Machine-learning estimates, not calculations

ML-estimated r2SCAN+rVV10 gives a film of I4/mcm Nb5Ge3 (110) on Pbcn dimolybdenum carbide (010) an ideal work of separation (W_sep) of 4.8 J/m^2.
ML-estimated r2SCAN+rVV10 gives vanadium (110) bonded to Ta-terminated tantalum diboride (0001) (remark: this method has passed no lab check, and failed one on pairs that react) a separation work of 5.5 J/m^2.